Predictions of a model fitted to DFT for possibly hypothetical materials (not first-principles results):

1L antimonene in contact with NbN(100) / ML-r2SCAN+rVV10 with HSE06 band edges (remark: this method failed a lab check) / electron barrier: 0.53 eV
monolayer antimonene on Td-WTe2 / ML-r2SCAN+rVV10 with HSE06 band edges (remark: this method failed a lab check) / electron barrier: 1.32 eV
TiMn2TlN [Pmm2] / ML-r²SCAN / phonon-limited resistivity at 300 K: 60 μΩ cm
RbCoO2 [P2_13] / ML-r2SCAN+U and HSE06 / static dielectric constant: 9.2